Output of a DFT surrogate for known or invented materials.

| formula | symmetry | method | ε(0) |
|---|---|---|---|
| Bi₂MgIrO₆ | Cm, #8 | ML-r²SCANh | 29.3 |
| Li₃ZrPO₆ | P-1, #2 | ML-r²SCAN | 11.9 |
| Ba₃NiTa₂O₉ | P-3m1, #164 | ML-HSE06 | 27.9 |
| V₂WO₆ | P4₂/mnm, #136 | ML-PBEsol+U | 40.7 |